Neural-network predictions for known or invented materials (not simulated directly)

Ca3SnO5 (Pnma) by ML-DFT-r2SCAN => highest LO phonon frequency at Γ 689 cm^-1